Machine-learning estimates, not calculations

Ibam Ti6Ge5(010) on C2/c BiVO4(010) was studied in ML-estimated r2SCAN+rVV10 (remark: this method failed a lab check: work of separation), where its interface separation energy equals 1.68 J/m^2.

a Ni3N(0001)/NbRh3(111) junction was studied in ML-estimated r2SCAN+rVV10, where its interface separation energy equals 5.06 J/m^2.

CuPd(110) deposited on V2C(111) was studied in ML-estimated r2SCAN+rVV10 (remark: this method has passed no lab check, and failed one on pairs that react), where its work of interfacial separation per unit area equals 3.54 J/m^2.

Within ML-estimated r2SCAN+rVV10, Pt(001) deposited on CoSi(001) (remark: this method has passed no lab check, and failed one on pairs that react) is found to have a work of interfacial separation per unit area of 4.18 J/m^2.

Within ML-estimated r2SCAN+rVV10, a fcc Co(100)/Fe3Si(100) junction is found to have an interface separation energy of 5.02 J/m^2.

Pd(111) deposited on Zr-terminated CaZrO3(010) was studied in ML-estimated r2SCAN+rVV10 (remark: this method failed a lab check: a work of adhesion's change between two substrates), where its work of interfacial separation per unit area equals 1.49 J/m^2.

Within ML-estimated r2SCAN+rVV10, a Mo3Al2C(100)/BaTe2(112) junction (remark: this method failed a lab check: work of separation) is found to have an interface separation energy of 1.64 J/m^2.

a HfN(100)/TiPtSn(110) junction was studied in ML-estimated r2SCAN+rVV10 (remark: this method failed a lab check: work of separation), where its interface separation energy equals 2.38 J/m^2.